| Crystal | Space group | Functional | Birefringence Δn at long wavelengths |
|---|---|---|---|
| Cs3KAg2As2 | Pm, #6 | ML-r2SCAN+rVV10 shifted to the HSE06 gap | 0.34 |